Machine-learning estimates, not calculations

At the estimated HSE06 hybrid DFT level, the complex formed by a carbon substitutional on lanthanum and interstitial vanadium in hexagonal La2O3 shows a binding energy of the complex (C_La (q = +1) + vanadium_i (q = +3) -> (C_La-vanadium_i) (q = +4), positive = bound) of 1.52 eV. At the ML-HSE06 level, a nearest-neighbor pair of Na on the Sn site and In replacing a Sn atom in rutile SnO2 shows a pair binding energy (In_Sn(-1) + Na_Sn(-1) → In_Sn–Na_Sn(-2)) of 0.17 eV. At the ML-HSE06 level, a complex of a N interstitial and a Ni_i interstitial in diamond cubic Si (Fd-3m) shows a reaction energy gain for N_i(-1) + Ni_i(0) → N_i–Ni_i(-1) of 0.86 eV. According to ML-HSE06, Na on In's site next to S on O's site in bixbyite In2O3 has a binding energy associated with Na_In(0) + S_O(+2) → Na_In–S_O(+2) of 4.12 eV.